Estimated by a model fitted to DFT

rhombohedral BiFeO₃ (11-20) grown on cubic CaF₂ (110); ML-r2SCAN+rVV10; work of separation: 1.1 J/m²
Fm-3m Pt(110) on R-3 CaSnO3(10-14); ML-r2SCAN+rVV10 (remark: this method failed a lab check: work of separation); work of separation: 1.8 J/m²
cubic TiW (110) [bcc (110)] grown on hexagonal TiB₂ (10-12); ML-r2SCAN+rVV10; work of separation: 4.9 J/m²
cubic SrPd₂ (100) grown on cubic Yb (111); ML-r2SCAN+rVV10; work of separation: 2.4 J/m²
Fm-3m Ag(110) on R-3m PdCoO2(01-12); ML-r2SCAN+rVV10; work of separation: 1.6 J/m²
cubic CsPbF₃ (110) grown on tetragonal HgCdTe₂ (100) [zincblende (110)]; ML-r2SCAN+rVV10; work of separation: 0.5 J/m²
monoclinic Nb₂Se (001) grown on cubic ZrO₂ (110); ML-r2SCAN+rVV10 (remark: this method failed a lab check: work of separation); work of separation: 1.3 J/m²
hexagonal Ti₂GaC (10-10) grown on tetragonal HgCdTe₂ (112) [zincblende (110)]; ML-r2SCAN+rVV10 (remark: this method failed a lab check: work of separation); work of separation: 1.1 J/m²
cubic ScNi₂ (111) grown on cubic Ti₃AlN (111); ML-r2SCAN+rVV10; work of separation: 4.6 J/m²
Pm-3m YPt3(110) on P63/mmc MoSe2(0001); ML-r2SCAN+rVV10 (remark: this method failed a lab check: work of separation); work of separation: 1.6 J/m²
Pm-3n Mo3Ge(100) on I-42d SiO2(110); ML-r2SCAN+rVV10 (remark: this method failed a lab check: work of separation); work of separation: 2.9 J/m²
tetragonal MoSi₂ (001) grown on orthorhombic Nb₃B₄ (001); ML-r2SCAN+rVV10; work of separation: 4.8 J/m²
W (100) (Im-3m) grown on orthorhombic Cu₂SnTe₃ (101); ML-r2SCAN+rVV10; work of separation: 3 J/m²
orthorhombic SrSn (010) grown on tetragonal TlInTe₂ (110); ML-r2SCAN+rVV10 (remark: this method failed a lab check: work of separation); work of separation: 0.9 J/m²
orthorhombic NiSi (111) grown on orthorhombic Ca₂Ge (011); ML-r2SCAN+rVV10 (remark: this method failed a lab check: work of separation); work of separation: 2.1 J/m²
tetragonal Pt₃Ge (211) grown on orthorhombic ScSi (010); ML-r2SCAN+rVV10; work of separation: 3.7 J/m²
P63/mmc Ru(0001) on R3m MoS2(0001); ML-r2SCAN+rVV10 (remark: this method failed a lab check: work of separation); work of separation: 1.7 J/m²
MoO₃ (100) covered by Nb (110); ML-r2SCAN+rVV10 (remark: this method failed a lab check: a work of adhesion's change between two substrates); work of separation: 3.6 J/m²
cubic BaO (100) grown on tetragonal ZnAl₂Se₄ (001); ML-r2SCAN+rVV10; work of separation: 1.3 J/m²
Pnma CoB(001) on P-3m1 SrMg2As2(10-11); ML-r2SCAN+rVV10 (remark: this method failed a lab check: work of separation); work of separation: 1.6 J/m²
Fm-3m RbH(100) on I-42m Cu2CdGeTe4(001); ML-r2SCAN+rVV10; work of separation: 0.7 J/m²
tetragonal AgTaF₆ (001) grown on cubic LiZnN (110); ML-r2SCAN+rVV10; work of separation: 1.1 J/m²
orthorhombic Cu₃Sn (001) grown on trigonal Ti₂O (01-11); ML-r2SCAN+rVV10; work of separation: 2.5 J/m²
tetragonal TaMoN (001) grown on orthorhombic CuSe₂ (010); ML-r2SCAN+rVV10; work of separation: 1.4 J/m²